Machine-learning estimates for materials that may not exist (not first-principles results)

1. InK3Se3 (space group R-3): an ML model of an optimally tuned hybrid with spin-orbit coupling estimated electronic band gap 3.64 eV
2. GeSbSe glass (atomic ratio Ge:Sb:Se = 43:22:35): ML-r2SCAN+rVV10 (remark: a learned potential made the glass) E_form -0.02 eV atom⁻¹
3. K(110) on Li-ended LiAlO2(101) (γ-LiAlO2 type): ML-r2SCAN+rVV10 with HSE06 band edges Schottky barrier to the conduction band 1.01 eV
4. BeSiN2(100) (Pna21)/Ru2B3(10-10) (P63/mmc): ML-r2SCAN+rVV10 (remark: this method failed a lab check) work of separation per unit area 2.98 J m-2
5. Si–Sc–O–N glass (21.8 at.% Si, 15.2 at.% Sc, 56.1 at.% O and 6.9 at.% N): ML-r2SCAN meta-GGA (remark: a learned potential made the glass) estimated band gap including tail states 3.59 eV
6. CsRb3Na6S5 (space group P31m): ML-r2SCAN+rVV10 me* 0.34 m₀
7. Mn4Ge7 (space group P-4c2): ML-r2SCAN meta-GGA (remark: without LO-TO splitting) highest Γ-point phonon frequency 314 1/cm
8. MnP4 (space group P-1), S on P's site, in the growth that favours it most: ML-r2SCAN with HSE06 band edges (remark: further charges may be stable) formation energy with the Fermi level at midgap 1.02 eV
9. KEr(SO4)2 (space group P21/c), interstitial Er: ML-r2SCAN with HSE06 band edges (remark: further charges may be stable; 4f levels left out) charge-state transition level (0/+) referenced to the VBM 5.12 eV
10. La3SbS6 (space group Cmc21): ML-r2SCAN meta-GGA high-frequency dielectric constant ε∞ (r2SCAN) 6.78
11. zinc orthosilicate phase II, Ca in an interstitial position (Ca_i): an ML model of the study of a defect (r2SCAN, against HSE06's band edges) (remark: further charges may be stable) formation energy of the defect with the Fermi level at mid-gap, under growth conditions that favour it 2.30 eV
12. NaHF2(01-12) (R-3m)/SrHfO3(001) (Pnma): ML-r2SCAN+rVV10 with HSE06 band edges valence band step from SrHfO3 to NaHF2 -4.11 eV